Properties predicted by machine learning for real and hypothetical materials:

ML-r²SCAN+rVV10 run on RbNa(NH2)2 (space group Pnma) (remark: without LO-TO splitting) finished: top zone-centre optical mode = 3545 1/cm
ML-HSE06 run on Cu2InGaS4 (space group I-4), chlorine substituting for sulfur (Cl(S)) (remark: further charges may be stable) finished: acceptor ionization energy (0/−1) = 1.69 eV